Learned estimates of DFT results for known or invented materials

Formula	Space group	Case	Method	Remark	Result
monoclinic CdPtP$_{2}$O$_{8}$	C2/m, No. 12	phosphorus-on-platinum antisite defect (PPt), growth conditions most conducive to defect formation	ML-r2SCAN with HSE06 band edges	further charges may be stable	formation energy with the Fermi level at midgap 1.71 eV
tetragonal W$_{6}$Mo$_{3}$TaZr$_{9}$N$_{4}$	I$\bar{4}$2m, No. 121	-	ML-GGA-PBEsol	-	shear elastic modulus 108 GPa
monoclinic Ta$_{5}$AlSb$_{2}$ (tantalum aluminum antimonide)	Cm, No. 8	-	ML-r2SCAN+rVV10	-	estimated VBM–CBM gap 0.00 eV
triclinic Na$_{2}$LiTc$_{3}$O$_{12}$ (sodium lithium technetium oxide)	P$\bar{1}$, No. 2	-	ML-r2SCAN meta-GGA	-	estimated VBM–CBM gap 3.35 eV
monoclinic V$_{3}$KSi$_{6}$O$_{17}$	Cc, No. 9	-	ML-HSE06 hybrid DFT	-	high-frequency dielectric constant 2.84
monoclinic Sr$_{2}$PdSn$_{2}$O$_{8}$ (strontium palladium tin oxide)	C2/m, No. 12	-	ML-r2SCAN meta-GGA	without LO-TO splitting	highest phonon wavenumber at q = 0 (without LO–TO splitting) 621 cm⁻¹
tetragonal ZnHgGeS$_{4}$(107) surface	I$\bar{4}$, No. 82	-	ML-r2SCAN meta-GGA	-	surface formation energy 0.45 J m-2
amorphous hafnium aluminum lanthanum oxide (Al/(Hf+Al+La) = 0.31, La/(Hf+Al+La) = 0.24)	-	-	ML-r2SCAN+rVV10	a learned potential made the glass	tensile modulus 122 GPa